Values estimated by a neural network for known or invented materials (not simulated directly).

crystal  symmetry  system  functional  remark  result
AlGaF6  P312  -  ML-DFT-HSE06  -  predicted bandgap energy 8.88 eV
crystalline MoC on top of ZrO2, interfacial oxygen 2 nm⁻²  -  -  ML-DFT-r2SCAN  a learned potential made the glass  unrelaxed W_sep 3.08 J m-2
Al-Ga-Zr-O-N glass (cation ratio Al:Ga:Zr = 76:13:11, N/(N+O) = 0.38)  -  -  ML-r2SCAN+rVV10  a learned potential made the glass  energy of formation -2.37 eV per atom
MnZn2Ir3S10  P1  -  ML-r2SCAN+rVV10  -  CBM effective mass 2.72 m_e
Au3Pd6Ni2 (120)  Ama2  -  ML-DFT-r2SCAN  -  specific surface energy 1.41 J m-2
Au4Mo (041)  Cm  -  ML-DFT-r2SCAN  -  specific surface energy 1.14 J m-2
tetragonal MgF2(100) grown on rhombohedral GeSb2Te4(0001)  -  -  ML-r2SCAN+rVV10  this method failed a lab check  interface separation energy 0.17 J m-2
γ′-Cu3Al(001) grown on orthorhombic Ag2SO4(011)  -  -  ML-r2SCAN+rVV10  this method failed a lab check  interface separation energy 1.41 J m-2
VTaAg6S8  P6_3/mmc  -  ML-DFT-r2SCAN  -  average LTC at 300 K excluding isotope scattering, from r2SCAN Boltzmann transport calculations 0.69 W m⁻¹ K⁻¹
K3Rh3As2  R-3m  -  ML-r2SCAN+rVV10  without LO-TO splitting  highest optical phonon frequency at Γ 291 cm^-1
FrLa2Se3  P-3m1  -  ML-r2SCAN+rVV10  without LO-TO splitting  highest optical phonon frequency at Γ 178 cm^-1
ScNaO2  C2/c  -  ML-DFT-r2SCAN  -  high-frequency dielectric constant 3.63
CsPt(HO2)O4  C2  -  ML-DFT-r2SCAN  -  E_form -0.64 eV per atom
LiAl2AsS2  I-4m2  (116) surface  ML-DFT-r2SCAN  -  r2SCAN Ead(HCOO) -1.68 eV
baghdadite (ZrCa3Si2O9)  -  (001)-oriented surface  ML-DFT-r2SCAN  -  valence band maximum below the vacuum level 5.96 eV
BaGe3In4  P4/mmm  -  ML-DFT-r2SCAN  -  plasma frequency 4.21 eV
SrScTa2TeHO10  P21/m  -  ML-DFT-HSE06  -  high-frequency dielectric constant 3.92
SiZnOx glass (Si:Zn = 59:41)  -  -  ML-r2SCAN+rVV10  a learned potential made the glass  energy of formation -2.51 eV per atom
Rh4Ru5Ga2CrAl  P4mm  -  ML-DFT-r2SCAN  -  G-modulus 119 GPa
Ta9Li8N18 (33-2)  C2/m  -  ML-DFT-r2SCAN  -  specific surface energy 1.02 J m-2
junction between AlxGa1−xP (x = 0.375) and AlAs1−xPx (x = 0.5), strained to Al0.5Ga0.5P (001)  -  -  ML-HSE06 + SOC  this method failed a lab check  hole barrier from Al0.375Ga0.625P into AlAs0.5P0.5 -0.02 eV
WNb11RhBi3O36  P1  calculated at 300 K  ML-DFT-r2SCAN  -  lattice thermal conductivity κ_pure of isotopically pure material 2.08 W m⁻¹ K⁻¹
Si-Ca-O-N glass (cation ratio Si:Ca = 79:21, N/(N+O) = 0.3)  -  -  ML-r2SCAN+rVV10  a learned potential made the glass  density 2.70 g/cm3
Ga2HgSiN4 (120)  Pmn2_1  -  ML-DFT-r2SCAN  -  specific surface energy 1.48 J m-2
Cu2RbH3 (120)  Cmcm  from the bulk band edges  ML-DFT-HSE06  -  valence band maximum below the vacuum level 4.24 eV
CuMg2O3  P4/mmm  -  ML-DFT-HSE06  -  predicted bandgap energy 2.29 eV
film of YCu2 on Si(100)  -  -  ML-r2SCAN with HSE06 band edges  this method failed a lab check  n-type SBH 0.17 eV
K4P2H18C19O15  P-1  -  ML-r2SCAN+rVV10  -  predicted bandgap energy 3.56 eV
MgAl on top of ZrO2  -  -  ML-DFT-r2SCAN  a learned potential made the glass  unrelaxed W_sep 2.06 J m-2
Rh3RuAl4  P4/mmm  neutral aluminum vacancy (V_{Al}), aluminum chemical potential at its upper limit  ML-DFT-r2SCAN  -  formation energy 3.21 eV
TiTe2/1L PtSe2 contact  -  -  ML-r2SCAN+rVV10  -  unrelaxed work of adhesion 0.28 J m-2
Zn3V4MgO14  P-3  -  ML-r2SCAN+rVV10  -  predicted bandgap energy 3.03 eV